| crystal | space group | theory | interband ε2 (1 eV) |
|---|---|---|---|
| Fe2V2NiIrAl2 | P-4m2 | ML-r2SCAN | 33.7 |
| NHfRhCu | F-43m | ML-r2SCAN | 20.3 |